Surrogate-model predictions

Q: What does ML-estimated r2SCAN+rVV10 give for Ni (001) on PbO (001) (litharge structure) (remark: this method failed a lab check: a work of adhesion's change between two substrates)?
A: The work of separation is 1.21 J/m².

Q: What does ML-estimated r2SCAN+rVV10 give for orthorhombic FeAl3Si2 (100) with a tetragonal Nb3Si2 (111) overlayer?
A: The work of separation is 3.37 J/m².

Task: estimate the ML-estimated r2SCAN+rVV10 result for tetragonal LaCuOSe (101) with a hexagonal Mg (10-11) overlayer (remark: this method failed a lab check: work of separation).
Answer: work of separation 1.05 J/m²

Q: What does ML-estimated r2SCAN+rVV10 give for rhombohedral Sr2NI (10-14) with a cubic Pd (111) overlayer (remark: this method failed a lab check: work of separation)?
A: The work of separation is 1.49 J/m².

Q: What does ML-estimated r2SCAN+rVV10 give for cubic MgO (100) with a trigonal Ge2Sb2Te5 (0001) overlayer?
A: The work of separation is 0.28 J/m².

Q: What does ML-estimated r2SCAN+rVV10 give for orthorhombic GeF2 (101) with a hexagonal Ti (0001) overlayer (remark: this method failed a lab check: work of separation)?
A: The work of separation is 3.43 J/m².

Task: estimate the ML-estimated r2SCAN+rVV10 result for hexagonal YB2 (11-20) with a hexagonal Cd (10-10) overlayer.
Answer: work of separation 1.97 J/m²

Q: What does ML-estimated r2SCAN+rVV10 give for Fm-3m Pd(100) on P-43m Cu3TaS4(100) (remark: this method failed a lab check: work of separation)?
A: The work of separation is 1.62 J/m².

Q: What does ML-estimated r2SCAN+rVV10 give for cubic BaSnO3 (100) with a cubic YSb (100) overlayer (remark: this method failed a lab check: work of separation)?
A: The work of separation is 1.5 J/m².

Q: What does ML-estimated r2SCAN+rVV10 give for W (100) [Im-3m] with a hexagonal PtSb (10-11) overlayer?
A: The work of separation is 4.26 J/m².

Q: What does ML-estimated r2SCAN+rVV10 give for tetragonal Pd4Se (110) with an orthorhombic YGe (111) overlayer?
A: The work of separation is 3.37 J/m².

Task: estimate the ML-estimated r2SCAN+rVV10 result for hexagonal Y5Si3 (10-10) with a tetragonal Ni3P (110) overlayer.
Answer: work of separation 2.95 J/m²

Q: What does ML-estimated r2SCAN+rVV10 give for hexagonal Ti (10-11) with a tetragonal WSi2 (001) overlayer?
A: The work of separation is 4.52 J/m².

Task: estimate the ML-estimated r2SCAN+rVV10 result for rhombohedral LaAlO3 (10-14) with a cubic TbHg (110) overlayer (remark: this method failed a lab check: work of separation).
Answer: work of separation 1.93 J/m²

Task: estimate the ML-estimated r2SCAN+rVV10 result for monoclinic MgV2O6 (10-1) with a tetragonal NbTe4 (110) overlayer (remark: this method failed a lab check: work of separation).
Answer: work of separation 0.35 J/m²

Q: What does ML-estimated r2SCAN+rVV10 give for rhombohedral NaRhO2 (0001) with a 6H SiC (0001)B overlayer?
A: The work of separation is 2.21 J/m².

Task: estimate the ML-estimated r2SCAN+rVV10 result for rhombohedral NaInSe2 (10-14) with a cubic TaIr3 (100) overlayer (remark: this method failed a lab check: work of separation).
Answer: work of separation 1.96 J/m²

Task: estimate the ML-estimated r2SCAN+rVV10 result for cubic Ir (111) with an orthorhombic IrSi (011) overlayer.
Answer: work of separation 3.85 J/m²

Q: What does ML-estimated r2SCAN+rVV10 give for Hf (0001) on SrF2 (111) (fluorite structure) (remark: this method failed a lab check: a work of adhesion's change between two substrates)?
A: The work of separation is 0.79 J/m².

Q: What does ML-estimated r2SCAN+rVV10 give for rhombohedral KTbS2 (0001) with an orthorhombic TaVO5 (010) overlayer?
A: The work of separation is 0.44 J/m².

Task: estimate the ML-estimated r2SCAN+rVV10 result for hexagonal NbAu2 (10-11) with a monoclinic Pd7Se2 (001) overlayer.
Answer: work of separation 2.78 J/m²

Task: estimate the ML-estimated r2SCAN+rVV10 result for triclinic In4Sn3O12 (001) with a hexagonal TaSi2 (0001) overlayer (remark: this method failed a lab check: work of separation).
Answer: work of separation 2.22 J/m²

Task: estimate the ML-estimated r2SCAN+rVV10 result for monoclinic GdNbO4 (110) with a cubic Al (110) overlayer (remark: this method failed a lab check: work of separation).
Answer: work of separation 0.92 J/m²

Task: estimate the ML-estimated r2SCAN+rVV10 result for orthorhombic YGe3 (010) with a cubic Cu (111) overlayer.
Answer: work of separation 2.58 J/m²